Machine-learning estimates, not calculations

* tetragonal stannous oxide, niobium diffusing interstitially, neutral charge state: ML-predicted DFT-r2SCAN migration barrier 1 eV
* corundum (aluminium oxide), scandium substitutional on aluminum next to a tin substitutional on aluminum: ML-DFT-HSE06 (remark: shallow levels aren't counted) (−1/+1) defect level above the top of the valence band 5.67 eV